Machine-learning estimates for materials that may not exist (not first-principles results).

Calculations on the neutral V_N defect in iridium silver nitride (Ir8Ag5N4) (space group Cmmm) (N-rich) with ML-DFT-r2SCAN yield an energy of formation of 0.42 eV.